Machine-learning estimates, not calculations

ML-DFT-HSE06 predicts that a pair made of a fluorine atom occupying a nitrogen lattice site and a carbon atom occupying a gallium lattice site in GaN (gallium(III) nitride) has an association energy for Fermi energy at the conduction band edge (> 0 is attractive) of 2.12 eV.

ML-estimated DFT-HSE06 gives a pair made of a scandium atom occupying an yttrium lattice site and a carbon atom occupying an oxygen lattice site in cubic yttria in Ia-3 an association energy for (C_O-Sc_Y) (q = +2) from C_O (q = +2) + Sc_Y (q = 0) (> 0 is attractive) of 0.92 eV.

surrogate DFT-HSE06 gives a pair made of a sodium atom occupying a zinc lattice site and a sodium atom occupying an indium lattice site in monoclinic InGaZnO4 (IGZO) in P2/m (atomically ordered alloy) an association energy for neutral pair from neutral constituents (> 0 is attractive) of 0.72 eV.

ML-predicted DFT-HSE06 predicts that Re on Hf's site next to interstitial Be in HfO2 in Pca21 has an association energy for (Re_Hf-Be_i) (q = -5) from Re_Hf (q = -3) + Be_i (q = -2) (> 0 is attractive) of 0.73 eV.

ML-predicted DFT-HSE06 gives a pair made of an yttrium atom occupying a lanthanum lattice site and a rhenium atom occupying a lanthanum lattice site in hexagonal lanthana in P-3m1 an association energy for Fermi energy at mid-gap (> 0 is attractive) of 0.21 eV.

ML-DFT-HSE06 gives a pair made of a fluorine atom occupying a carbon lattice site and a gold atom occupying a silicon lattice site in 4H-silicon carbide (remark: shallow levels aren't counted) an ε(0/-) − Ev of 2.14 eV.

estimated DFT-r2SCAN predicts that silicon diffusing interstitially in θ-aluminum oxide (doubly positive) has a migration barrier of 0.88 eV.

ML-predicted DFT-HSE06 predicts that F on O's site next to S on O's site in rhombohedral LaAlO3 in R-3c has an association energy for Fermi energy at mid-gap (> 0 is attractive) of 0.19 eV.

surrogate DFT-HSE06 gives a pair made of a zirconium atom occupying a tungsten lattice site and an oxygen atom occupying a selenium lattice site in 2H-tungsten diselenide an association energy for (O_Se-Zr_W) (q = -1) from O_Se (q = 0) + Zr_W (q = -1) (> 0 is attractive) of 0.59 eV.

ML-estimated DFT-HSE06 predicts that a pair made of substitutional tin and substitutional lanthanum in Si (silicon) has an association energy for neutral pair from neutral constituents (> 0 is attractive) of 0.17 eV.

ML-DFT-HSE06 gives a pair made of an oxygen-site vacancy and a magnesium-site vacancy in MgO (magnesia) an association energy for neutral pair from neutral constituents (> 0 is attractive) of 7.04 eV.

ML-estimated DFT-HSE06 gives a pair made of an indium atom occupying a zirconium lattice site and a barium atom occupying a zirconium lattice site in baddeleyite (zirconium dioxide) (remark: shallow levels aren't counted) an Ec − ε(-/3-) of 3.16 eV.